Surrogate-model predictions for possibly hypothetical materials.

Compound & Functional & Remark & Work of adhesion (W$_{ad}$) [J/m²] \\
\hline
2L-MgMoTeO$_6$ & ML-r²SCAN+rVV10 & this method failed a lab check & 0.51 \\
bilayer VBr2 & ML-r²SCAN+rVV10 & this method failed a lab check & 0.21 \\
bilayer SnBi2Se4 & ML-r²SCAN+rVV10 & this method failed a lab check & 0.30 \\
2L-LiReO$_2$F$_4$ & ML-r²SCAN+rVV10 & this method failed a lab check & 0.30 \\
bilayer CoSe & ML-r²SCAN+rVV10 & this method failed a lab check & 0.38 \\
2L-PdSe & ML-r²SCAN+rVV10 & this method failed a lab check & 0.57 \\
2L-AsCl$_3$ & ML-r²SCAN+rVV10 & this method failed a lab check & 0.17 \\
2L-AlGeSe$_3$ & ML-r²SCAN+rVV10 & this method failed a lab check & 0.25 \\